Compound & Symmetry & Functional & Result \\
\hline
CaZrCu6Pt2B2 & P6/mmm & ML-DFT (r2SCAN) & lateral contraction ratio ν 0.325 \\
BaAs(BO3)2 & P-1 & ML-r²SCAN+U & specific heat c$_v$ at 298 K 0.487 J g⁻¹ K⁻¹ \\
monoclinic BCTh$_2$ & C2/m & ML-r²SCAN+rVV10 & ε″ (interband, 1 eV) 28.8 \\
CaNaGaF6 & P-31c & ML-DFT (r2SCAN) & optical birefringence 0.011 \\
monoclinic In$_3$SbSe$_2$Te & Cm & ML-r²SCAN+rVV10 and r²SCAN & maximum squared thickness-shear coupling factor 2.0 % \\
CaTiTeO6 & P-1 & ML-DFT (r2SCAN) & vibrational Helmholtz energy A$_{vib}$ at 200 K 63.9 meV per atom \\
trigonal Ca$_5$In$_2$S$_8$ & P$\bar{3}$m1 & ML-DFT (r2SCAN) & electron effective mass in the ab plane 0.30 m_0 \\
MnIn2SnO6 & R3 & ML-r²SCAN+U shifted to the HSE06 gap & refractive index along the c axis at 589 nm 2.05 \\